Compound; Symmetry; Method; Hole effective mass m_h* [m_e]
C13Cs14BN3O; P1; ML-r2SCAN+rVV10; 6.2
RbLa₂NpO₆; P2₁/c; ML-r2SCAN meta-GGA; 15.9
NaAuS; Ccce; ML-r2SCAN meta-GGA; 0.85
C₂₂H₂₆CdN₈O₆; P1̄; ML-r2SCAN+rVV10; 12.6
Ba₄ErAs₃O₁₂; Cm; ML-r2SCAN meta-GGA; 3.5
Al₁₁Ga₁₄B₃O₄₂; Pnma; ML-r2SCAN+rVV10; 9.0
KRbTiSe2S; C2/m; ML-r2SCAN+rVV10; 1.39
LaZrO₅; P1̄; ML-HSE06 hybrid DFT; 3.20
TbSbTe₃; R3m; ML-r2SCAN+rVV10; 0.48
Ga8Si2SeO13; P-1; ML-r2SCAN meta-GGA; 4.6
ZrO(NO₃)₂; Pbcn; ML-r2SCAN+rVV10; 7.2
BaMg(PO₄)H; C2/c; ML-r2SCAN meta-GGA; 5.8
Li4MgPoCl6; P1; ML-r2SCAN meta-GGA; 1.90
Al₂SnTe; I4̄2d; ML-r2SCAN+rVV10; 0.48
Ni₅B₄Te₃Pb₆O₂₆; Fm3̄m; ML-r2SCAN+U; 4.6
SiO2N; Pm; ML-r2SCAN+rVV10; 4.3
Zn₇HgAs₄Se₈S₄; I23; ML-r2SCAN meta-GGA; 1.54
Cs₂KFrF₆; C2; ML-r2SCAN meta-GGA; 12.4
Ge₇H₁₃InO₂; C2/c; ML-r2SCAN+rVV10; 1.95
KTlPtF₆; P3̄1c; ML-r2SCAN meta-GGA; 4.1
Na₂TaNbO₆; R3; ML-r2SCAN meta-GGA; 3.9
ZnTaAsO₆; P312; ML-r2SCAN meta-GGA; 2.36
Ti(CO₃)₂; I4̄2d; ML-r2SCAN+rVV10; 3.21
Ba₂SiTe₂O₂; P2₁/m; ML-r2SCAN+rVV10; 0.67